Surrogate-model predictions

surrogate r2SCAN+rVV10 predicts that t-ZrO2(101) with a hexagonal Sc2O2S(0001) overlayer has a work of separation per unit area of 2.71 J m-2.

surrogate r2SCAN+rVV10 predicts that cubic CdSe(111)A with a MAX-phase Zr2InN(0001) overlayer (remark: this method failed a lab check: work of separation) has a work of separation per unit area of 2.76 J m-2.